Please note that all values here are machine-learned estimates of the indicated method's results, not actual calculations or measurements. Some random noise has been added.

This section concerns Au(111) in contact with KCl(001) across an interface containing sulfur at 0.56 monolayer coverage (remark: this method failed a lab check: a work of adhesion's change between two substrates), whose relaxed separation energy per unit area in surrogate r2SCAN+rVV10 is about 0.3 J m⁻².
The value we adopt for the surrogate r2SCAN+rVV10 relaxed work of adhesion of CuPd(110) on Hf-terminated SrHfO3(101) with fluorine at a dose of 1.1e15 cm^-2 where the two meet (remark: this method failed a lab check: a work of adhesion's change between two substrates) is 1.59 J m⁻².
For the Au(001)-on-MgO(001) interface carrying carbon at a coverage of 2/3 ML (remark: not checked against measurements), we find the surrogate r2SCAN relaxed film-substrate work of separation to be 0.0 J m⁻².
System: the Mg(0001)/Sc2O3(110) junction incorporating 0.40 ML of sulfur (remark: not checked against measurements); functional: surrogate r2SCAN; relaxed separation work: 1.1 J m⁻².
Next is the Ir(111)/baddeleyite-type ZrO2(001) interface with a sheet density of 9.9e14 sulfur atoms per cm² (remark: not checked against measurements), where surrogate r2SCAN puts the relaxed work of separation (cost per unit area of detaching the film, with the impurity on the more favourable face) at 0.1 J m⁻².
For the impurity-modified work of separation of LiF(110) covered first with 3.0 chlorine atoms per square nanometre and then with Ir(001) (remark: not checked against measurements), surrogate r2SCAN yields about 0.2 J m⁻².
Applied to Cr(110) on N-terminated Ti3AlN(001) with hydrogen at 7.9 atoms per nm² trapped beneath the film (remark: not checked against measurements), surrogate r2SCAN gives the interfacial work of separation as about 2.83 J m⁻².
